All values below are estimates from a machine-learned model of what the named method would give, not calculations or measurements. Some random noise has been added.

The estimated r2SCAN number for the relaxed work of separation (impurity left on the energetically preferred surface) of Cr (110)/Na2O (111) with a sheet density of 1.3e15 sulfur atoms per cm² between film and substrate (remark: not checked against measurements) is 0.2 J/m².
As for the chlorine–hafnium complex (Cl<sub>O</sub>–Hf<sub>i</sub>) in cuprite red copper oxide, the pair binding energy for neutral defects (positive means attraction) with estimated HSE06 comes out at 0.1 eV.
Result for a substitutional sulfur atom at the interface of SiGe3 (001) with an overlayer of a-Tm0.7Al0.3O0.91N0.39 (remark: an idealized interface; a learned potential made the glass), estimated r2SCAN level, segregation energy per atom (most stable interface position minus a position inside the semiconductor): -2.8 eV.
Turning to a film of Ag (111) on SrO-terminated SrTiO3 (001) with zirconium at a dose of 1.2e15 cm^-2 at the interface (remark: this method failed a lab check: a work of adhesion's change between two substrates), the estimated r2SCAN+rVV10 relaxed work of separation (cost per unit area of detaching the film, with the impurity on the more favourable face) amounts to about 2.4 J/m².
Using estimated HSE06, we find that the incremental interstitial binding energy for a vacancy with two N on neighbouring lattice sites in diamond cubic Si (Fd-3m) after capturing an interstitial chromium atom (remark: all defects neutral) is 1.85 eV.
For interstitial Cu next to interstitial Nb in zinc-blende SiGe (F-43m, an ordered alloy), we find the estimated HSE06 complex binding energy (isolated defects minus complex) for neutral pair from neutral constituents to be about 0.5 eV.
The complex binding energy for neutral pair from neutral constituents (positive means attraction) obtained with estimated HSE06 for interstitial O next to interstitial Sc in zinc-blende ZnS (F-43m) is 5.14 eV.
The estimated r2SCAN result for the segregation energy (minimum dopant energy over interface sites minus its energy within the semiconductor) of indium on the Si sublattice where Pb meets SiGe (110) (remark: an idealized interface) is about -0.8 eV.
The entry for the complex formed by S at the Ge position and interstitial Co in zinc-blende SiGe (an ordered alloy) records the estimated HSE06 pair binding energy (positive = bound) for neutral pair from neutral constituents as about 1.2 eV.
Estimated r2SCAN+rVV10 predicts the interfacial work of separation for an overlayer of Ca (111) on TiN (110) with 6.9e14 hydrogen atoms per square centimetre at the buried interface (remark: this method has passed no lab check, and failed one on pairs that react) to be about 3.1 J/m².
Density functional theory with estimated r2SCAN puts the segregation energy (best interface site versus semiconductor bulk, negative values favour pile-up) for carbon occupying one Si site placed at the ScPt3 (relaxed from COD 1523300)-on-Si (001) interface (remark: an idealized interface) at -0.6 eV.
For a system consisting of the vacancy-centred Be3SeV cluster in diamond-cubic germanium, the estimated HSE06 vacancy-dopant cluster binding energy (amount by which the neutral cluster lies below all its isolated neutral parts) is 4.2 eV.
Applied to the Sr_Mo substitutional defect paired with bromine on the S sublattice at nearest-neighbour distance in single-layer MoS2 (remark: all defects neutral), estimated HSE06 gives the pairwise binding energy as 2.4 eV.
